Surrogate-model predictions

estimated HSE06 run on beta-Ga2O3 (C2/m), C substituting for O with an extra Ni atom between lattice sites as its nearest neighbour (remark: shallow levels aren't counted) finished: position of the -1/-2 level above the VBM = 4.15 eV
ML-HSE06 run on polar orthorhombic HfO2, nearest-neighbor pair of a H interstitial and substitutional Cd on the Hf sublattice (remark: shallow levels aren't counted) finished: energy of the 0/-1 transition above the valence band top = 0.96 eV
ML-predicted HSE06 run on wurtzite GaN (P63mc), nearest-neighbor pair of the gallium vacancy and indium in place of one gallium atom (remark: shallow levels aren't counted) finished: -1/-2 charge-state transition energy above the VBM = 1.85 eV
estimated HSE06 run on m-ZrO2, Ta atom occupying a Zr site paired with a Li atom at an interstitial site (remark: shallow levels aren't counted) finished: transition level above valence band (+2/+1) = 4.33 eV
surrogate HSE06 run on wurtzite ZnO (P63mc), 1NN complex of one Li atom in an interstitial position with a vacancy on the O sublattice (remark: shallow levels aren't counted) finished: +3/+1 ionization level above the VBM = 1.14 eV
ML-HSE06 run on HfZrO4 (Pc), Si on Zr's site next to interstitial C, an ordered alloy (remark: shallow levels aren't counted) finished: +2/0 charge-state transition energy above the VBM = 3.35 eV
ML-predicted HSE06 run on cubic GaP, Zr on Ga's site next to interstitial Cr (remark: shallow levels aren't counted) finished: ε(0/-1) referenced to the valence band edge = 2.08 eV
ML-predicted HSE06 run on rhombohedral LaAlO3, Ca substituting for La paired with a Mo atom occupying an Al site (remark: shallow levels aren't counted) finished: transition level above valence band (0/-1) = 4.14 eV
ML-HSE06 run on 2H-AlN, complex of an iron atom occupying an aluminum site and sulfur at a nitrogen site (remark: shallow levels aren't counted) finished: 0/-1 charge-state transition energy above the VBM = 5.57 eV
estimated HSE06 run on α-Al2O3, nearest-neighbour pair of a vacant Al site and C on the O sublattice (remark: shallow levels aren't counted) finished: +1/-1 level relative to the VBM = 3.09 eV
ML-predicted HSE06 run on zinc-blende InP (F-43m), single Sr atom replacing In and Ga substituting for P on neighbouring sites (remark: shallow levels aren't counted) finished: transition level above valence band (+1/0) = 0.41 eV
ML-HSE06 run on hexagonal La2O3 (P-3m1), S on O's site next to Sr on La's site (remark: shallow levels aren't counted) finished: location of ε(+3/+1) above the valence band edge = 1.65 eV
ML-predicted HSE06 run on α-quartz SiO2, aluminum atom occupying a silicon site paired with lithium in place of one silicon atom (remark: shallow levels aren't counted) finished: thermodynamic -1/-2 level above the valence band = 3.27 eV
estimated HSE06 run on 4H-SiC (P63mc), substitutional Sc on the C site and a single C vacancy side by side (remark: shallow levels aren't counted) finished: transition level for -1/-2 relative to the VBM = 2.92 eV